{"compound": "TiTa(PO₄)₃", "space_group": "R3c, no. 161", "method": "ML-DFT-HSE06", "predicted VBM–CBM gap [eV]": 4.65}
{"compound": "NaTlCuO₃", "space_group": "P2₁/m, no. 11", "method": "ML-DFT-HSE06", "predicted VBM–CBM gap [eV]": 1.81}
{"compound": "KSrPtGaYb₆", "space_group": "F4̄3m, no. 216", "method": "ML-DFT-HSE06", "predicted VBM–CBM gap [eV]": 0.00}
{"compound": "Sr₃BiAlO₆", "space_group": "P2₁/c, no. 14", "method": "ML-DFT-HSE06", "predicted VBM–CBM gap [eV]": 3.23}
{"compound": "ZrNbO₃N", "space_group": "Pc, no. 7", "method": "ML-DFT-HSE06", "predicted VBM–CBM gap [eV]": 3.48}
{"compound": "ZrPt₅B", "space_group": "P4/mmm, no. 123", "method": "ML-DFT-HSE06", "predicted VBM–CBM gap [eV]": 0.00}
{"compound": "Sr₆TcRu₂O₁₂", "space_group": "C2/m, no. 12", "method": "ML-DFT-HSE06", "predicted VBM–CBM gap [eV]": 1.02}
{"compound": "Li₆HfTi₂N₆", "space_group": "P3̄, no. 147", "method": "ML-DFT-HSE06", "predicted VBM–CBM gap [eV]": 2.62}
{"compound": "CdIn₆Br₈", "space_group": "R3̄, no. 148", "method": "ML-DFT-HSE06", "predicted VBM–CBM gap [eV]": 2.81}
{"compound": "Tl₂HfSe₃", "space_group": "P2₁/m, no. 11", "method": "ML-GW (G0W0@HSE06)", "predicted VBM–CBM gap [eV]": 1.40}
{"compound": "Mg₁₅Be₅Se₈S₁₂", "space_group": "I4̄2m, no. 121", "method": "ML-DD-RSH-CAM with spin-orbit coupling", "predicted VBM–CBM gap [eV]": 4.65}
{"compound": "Sr₂Mn₃Sb₂O₂", "space_group": "I4/mmm, no. 139", "method": "ML-DFT-HSE06", "predicted VBM–CBM gap [eV]": 0.51}
{"compound": "K₂PaUS₆", "space_group": "P4/mmm, no. 123", "method": "ML-G0W0 with spin-orbit coupling", "predicted VBM–CBM gap [eV]": 1.55}
{"compound": "Al₂₁In₃Ga₈N₃₂", "space_group": "P1, no. 1", "method": "ML-HSE06+D3", "predicted VBM–CBM gap [eV]": 4.28}
{"compound": "CuIn₂₃Cr₈S₄₈", "space_group": "Pm, no. 6", "method": "ML-HSEsol", "predicted VBM–CBM gap [eV]": 0.94}
{"compound": "PtV₃O₈", "space_group": "P321, no. 150", "method": "ML-GW (G0W0@r²SCAN)", "predicted VBM–CBM gap [eV]": 0.80}
{"compound": "SiOBr2", "space_group": "Pna21", "method": "ML-DFT-HSE06", "predicted VBM–CBM gap [eV]": 6.08}
{"compound": "Sc₂Te₂S", "space_group": "C2/c, no. 15", "method": "ML-GW (G0W0@HSE06)", "predicted VBM–CBM gap [eV]": 1.27}
{"compound": "AgGaCr2O8", "space_group": "P-3", "method": "ML-DD-r²SCANH", "predicted VBM–CBM gap [eV]": 3.96}
{"compound": "RaIn₄Se₇", "space_group": "Pc, no. 7", "method": "ML-DFT-HSE06", "predicted VBM–CBM gap [eV]": 2.07}
{"compound": "BaLa₆GeSe₃N₆", "space_group": "Amm2, no. 38", "method": "ML-DFT-HSE06", "predicted VBM–CBM gap [eV]": 1.99}
{"compound": "Ti₅MoC₆", "space_group": "C222₁, no. 20", "method": "ML-DFT-HSE06", "predicted VBM–CBM gap [eV]": 0.00}
{"compound": "Y6Au2TeS3", "space_group": "C2/m", "method": "ML-DFT-HSE06", "predicted VBM–CBM gap [eV]": 0.00}
{"compound": "CePaSe₄", "space_group": "I4₁/amd, no. 141", "method": "ML-DFT-HSE06", "predicted VBM–CBM gap [eV]": 1.47}